Machine-learning estimates, not calculations

estimated hybrid DFT (HSE06) predicts that As on In's site next to As on In's site in InGaZnO4 (P2/m) (an ordered alloy) (remark: shallow levels aren't counted) has a (+4/+2) defect level above the top of the valence band of 1.86 eV.

ML-estimated hybrid DFT (HSE06) predicts that Al on C's site next to interstitial Li in 4H-SiC (P63mc) (remark: shallow levels aren't counted) has a (+2/+1) defect level above the top of the valence band of 0.41 eV.

estimated hybrid DFT (HSE06) predicts that substitutional As on the Te site paired with substitutional Ge on the Cd site (As_{Te}–Ge_{Cd}) in zincblende CdTe (F-43m, cubic) (remark: shallow levels aren't counted) has a (+1/-1) defect level above the top of the valence band of 1.18 eV.

estimated hybrid DFT (HSE06) predicts that substitutional Sr on the Ga site paired with substitutional Ta on the Ga site (Sr_{Ga}–Ta_{Ga}) in beta-Ga2O3 (C2/m, monoclinic) (remark: shallow levels aren't counted) has a (+2/+1) defect level above the top of the valence band of 0.32 eV.

ML-hybrid DFT (HSE06) predicts that La on Ga's site next to interstitial Cl in zinc-blende GaAs (F-43m) (remark: shallow levels aren't counted) has a (+1/-1) defect level above the top of the valence band of 0.72 eV.

ML-predicted hybrid DFT (HSE06) gives substitutional Br on the O site paired with the Li interstitial (Br_{O}–Li_{i}) in monoclinic HfO2 (remark: shallow levels aren't counted) a (+4/+2) defect level above the top of the valence band of 0.62 eV.

estimated hybrid DFT (HSE06) predicts that an O vacancy paired with the K interstitial (V_{O}–K_{i}) in alpha-quartz SiO2 (P3_221, trigonal) (remark: shallow levels aren't counted) has a (0/-1) defect level above the top of the valence band of 6.39 eV.

surrogate hybrid DFT (HSE06) gives substitutional Ga on the O site paired with the N interstitial (Ga_{O}–N_{i}) in periclase (MgO) (remark: shallow levels aren't counted) a (+2/+1) defect level above the top of the valence band of 2.96 eV.

surrogate hybrid DFT (HSE06) gives Ca on Zr's site next to interstitial C in monoclinic ZrO2 (P21/c) (remark: shallow levels aren't counted) a (-1/-2) defect level above the top of the valence band of 3.57 eV.

estimated hybrid DFT (HSE06) predicts that substitutional Sn on the Al site paired with the Mn interstitial (Sn_{Al}–Mn_{i}) in wurtzite AlN (remark: shallow levels aren't counted) has a (+4/+3) defect level above the top of the valence band of 0.15 eV.

estimated hybrid DFT (HSE06) predicts that substitutional Ga on the Zn site paired with a Zn self-interstitial (Ga_{Zn}–Zn_{i}) in wurtzite ZnO (P6_3mc, hexagonal) (remark: shallow levels aren't counted) has a (+3/+1) defect level above the top of the valence band of 2.27 eV.

ML-estimated hybrid DFT (HSE06) gives Cd on Ca's site next to Y on Ca's site in CaF2 (Fm-3m) (remark: shallow levels aren't counted) a (+2/+1) defect level above the top of the valence band of 0.84 eV.

estimated hybrid DFT (HSE06) gives substitutional In on the B site paired with substitutional Si on the B site (In_{B}–Si_{B}) in h-BN (P6_3/mmc, hexagonal) (remark: shallow levels aren't counted) a (0/-1) defect level above the top of the valence band of 3.59 eV.

ML-estimated hybrid DFT (HSE06) predicts that substitutional P on the O site paired with the F interstitial (P_{O}–F_{i}) in corundum (Al2O3) (remark: shallow levels aren't counted) has a (+1/0) defect level above the top of the valence band of 2.72 eV.

ML-hybrid DFT (HSE06) predicts that substitutional N on the P site paired with a P vacancy (N_{P}–V_{P}) in zincblende InP (F-43m, cubic) (remark: shallow levels aren't counted) has a (+1/-1) defect level above the top of the valence band of 1.07 eV.

ML-hybrid DFT (HSE06) gives substitutional Al on the Hf site paired with a Si vacancy (Al_{Hf}–V_{Si}) in HfSiO4 (I4_1/amd, tetragonal) (remark: shallow levels aren't counted) a (-2/-4) defect level above the top of the valence band of 3.46 eV.